Surrogate-model predictions

surrogate HSE06 run on α-Al2O3 (R-3c), complex of substitutional Cd on the Al site and a single B atom replacing Al at nearest-neighbour separation finished: fixed-charge binding energy for B_Al(-2) + Cd_Al(-1) → B_Al–Cd_Al(-3) = -0.18 eV
ML-HSE06 run on 2H-WSe2, Fe on W's site next to Zn on W's site finished: neutral-state association energy = 0.38 eV
surrogate HSE06 run on β-Ga2O3, nearest-neighbour configuration of the C interstitial and a single N interstitial finished: fixed-charge binding energy (q = 0) = 1.82 eV
surrogate HSE06 run on monoclinic HfO2, vacant hafnium site beside aluminum substituting for hafnium finished: energy lowering upon pairing, Al_Hf(-1) + v_Hf(-4) → Al_Hf–v_Hf(-5) = -0.01 eV